Neural-network predictions for real and hypothetical materials (not first-principles results)

According to ML-r2SCAN+rVV10, the Na(110)/Hf-terminated SrHfO3(010) interface (remark: this method failed a lab check) has an interface separation energy of 0.81 J/m^2.

According to ML-r2SCAN+D3, amorphous Si9Ge9Te82 (remark: a learned potential made the glass) has an estimated bandgap energy with band tails omitted of 0.99 eV.

According to ML-r2SCAN with hybrid band edges, a 1L-MoTe2 channel with an amorphous Ba0.7Al0.3O0.84N0.21 dielectric (remark: a learned potential made the glass; this method failed a lab check) has a ΔEc (barrier for electrons) of 1.84 eV.

According to ML-r2SCAN, quasi-harmonic to first order, Mg22Sc14Fe3 (space group Cm) has a mean linear thermal expansion coefficient at 300 K from r2SCAN of 15.0 ppm/K.

At the ML-r2SCAN+rVV10 level, non-crystalline Si0.47H0.53 (density 1.882 g/cm³) (remark: a learned potential made the glass) shows an energy of formation of 0.17 eV per atom.

At the ML-r²SCAN level, VPd4Ga3 (space group R-3m) shows a rigidity modulus of 37.6 GPa.

According to ML-r²SCAN, SrAl2O4 (space group P-4m2) has a B0 of 104 GPa.

At the ML-r2SCAN+U, with HSE06's ε∞ level, Cr2Mo4O9 (space group Pbcn) shows a static εr of 13.2.

At the ML-r²SCAN level, GaGeAs (space group Pmn21) shows a κL (avg., isotopically pure, 300 K, r2SCAN-BTE) of 34 W/m-K.

According to ML-r²SCAN, the (110) surface of LiRa3Sn5Nb3O21 (space group Cmc21) has an E_surf of 1.10 J/m^2.

According to ML-r²SCAN, non-crystalline ZrO2-Ta2O5-TiO2 (molar ratio 56.3:14.9:28.7) (remark: a learned potential made the glass) has a static relative permittivity εr of 23.4.

According to ML-r²SCAN, a (110)-oriented Be17SnPoW2 surface (space group I4/m) has an E_vac − EF of 4.24 eV.

At the ML-r2SCAN+rVV10 level, Sr2CaMgP2Cl2 (space group C2) shows an electron effective mass m* of 0.49 m_e.

According to ML-r²SCAN, a Ti3Au contact to AlN(10-10) has a specific interface energy γi of 1.68 J/m^2.

At the ML-r2SCAN+rVV10 with HSE06 band edges level, Se at the Bi position (SeBi) in BaMgBiF (space group P4/nmm) (remark: further charges may be stable) shows a donor level (0/+) above Ev of 1.48 eV.

According to ML-r²SCAN, a neutral Zr vacancy (VZr) in Zr13Rh10Cu3Sn13 (space group P1) (Zr-rich limit) has a formation energy of 1.45 eV.

At the ML model of a dielectric-dependent hybrid + spin-orbit coupling level, a Sr0.5Pb0.5SnO3/Ba0.5Pb0.5SnO3 heterostructure, (001) orientation, at the in-plane lattice constant of Ba0.5Pb0.5SnO3 (remark: this method failed a lab check) shows a valence band offset ΔEv (positive if lower in Ba0.5Pb0.5SnO3) of 0.40 eV.

At the ML-r2SCAN, quasi-harmonic to first order level, WHf2Pd3 (space group P-3m1) shows a mean linear thermal expansion coefficient at 300 K from r2SCAN of 8.9 ppm/K.

At the ML-r²SCAN level, a (105)-oriented MnTi2C3 surface (space group Immm) shows an E_surf of 1.71 J/m^2.

At the ML-GGA-PBEsol level, CaSb3Rh4Au4Se4 (space group P1) shows a rigidity modulus of 30.5 GPa.

According to ML-r²SCAN, non-crystalline Al2O3-B2O3 (42 mol% B2O3, balance Al2O3) (remark: a learned potential made the glass) has a static relative permittivity εr of 6.34.

According to ML-r2SCAN+rVV10, non-crystalline ZrO2-La2O3-Y2O3 (molar ratio 86.4:8.5:5.1) (remark: a learned potential made the glass) has a density of 5.61 g cm⁻³.

According to ML-r²SCAN, Ba3AgZn3 (space group C2/m) has an estimated energy band gap of 0.00 eV.

At the ML-r2SCAN+rVV10 level, cubic PbTe(111)/cubic BaSnO3(110) (remark: this method failed a lab check) shows a work of separation per unit area of 0.60 J/m^2.

At the ML-r²SCAN level, non-crystalline SnO2-In2O3-ZnO-Al2O3 (molar ratio 84.5:4.8:8.6:2.1) (remark: a learned potential made the glass) shows a static relative permittivity εr of 14.6.

According to ML-r²SCAN, Y2MgZr2Sn3O14 (space group P-1) has an electron effective mass m* of 0.48 m_e.

At the ML-r2SCAN+U level, Mn3CrP6Te2O24 (space group P1) shows a valence-band hole effective mass of 19.3 m_e.

At the ML-r2SCAN+rVV10 level, MgHgS2 (space group I-42d) shows an electron effective mass m* of 0.210 m_e.

At the ML-r²SCAN level, amorphous Sn33In26Ge26Zn15 oxide (remark: a learned potential made the glass) shows a static relative permittivity εr of 13.4.

At the ML-r2SCAN+rVV10 with HSE06 band edges level, cubic AgBr(100) deposited on zircon-type HfSiO4(101) shows a valence band offset ΔEv (positive if lower in HfSiO4) of 1.94 eV.

At the ML-r2SCAN+rVV10 with HSE06 band edges level, cubic SrTiO3(110) deposited on orthorhombic BaZnF4(010) shows a valence band offset ΔEv (positive if lower in BaZnF4) of 2.53 eV.

At the ML-HSE level, CsRbUO4 (space group I4mm) shows an estimated energy band gap of 3.86 eV.